Machine-learning estimates, not calculations

- wurtzite AlN (P63mc), Cl on N's site next to Na on Al's site: ML-hybrid DFT (HSE06) binding energy (positive if they attract) (Cl_N(+2) + Na_Al(0) → Cl_N–Na_Al(+2)) 1.19 eV
- Si (silicon), complex of vanadium on a lattice site and tellurium on a lattice site: ML-hybrid DFT (HSE06) binding energy (positive if they attract) (Fermi level at the conduction band's bottom) 1.33 eV
- β-gallia, complex of a silicon-on-oxygen substitution and a beryllium-on-gallium substitution: ML-predicted hybrid DFT (HSE06) binding energy (positive if they attract) (Fermi level at the conduction band's bottom) -0.76 eV
- sapphire (aluminium oxide), complex of a zirconium-on-aluminum substitution and a scandium-on-aluminum substitution: estimated hybrid DFT (HSE06) binding energy (positive if they attract) (between neutral defects) 0.42 eV
- monoclinic zirconium oxide (P2_1/c), complex of interstitial oxygen and a tellurium-on-oxygen substitution: estimated hybrid DFT (HSE06) binding energy (positive if they attract) (Te_O(+4) + O_i(+2) → Te_O–O_i(+6)) 1.55 eV
- rutile stannic oxide, complex of a beryllium-on-tin substitution and an aluminum-on-tin substitution: ML-predicted hybrid DFT (HSE06) binding energy (positive if they attract) (Al_Sn(0) + Be_Sn(0) → Al_Sn–Be_Sn(0)) 1.06 eV
- hexagonal La2O3 (P-3m1), Mg on La's site next to interstitial H: ML-predicted hybrid DFT (HSE06) binding energy (positive if they attract) (Mg_La(-1) + H_i(+1) → Mg_La–H_i(0)) 0.65 eV
- AlAs (aluminum arsenide), complex of an interstitial nitrogen atom and a potassium-on-aluminum substitution: ML-predicted hybrid DFT (HSE06) binding energy (positive if they attract) (K_Al(-1) + N_i(0) → K_Al–N_i(-1)) 0.87 eV